# Neural-network predictions (not simulated directly)

Q: What does ML-r2SCAN give for tetragonal Al3Pd6Re6Zn5Zr4 (I4/mmm)?
A: The modulus of elasticity in shear is 80 GPa.

Task: estimate the ML-r2SCAN result for monoclinic Al7Au5CoNb2 (C2/m).
Answer: modulus of elasticity in shear 62 GPa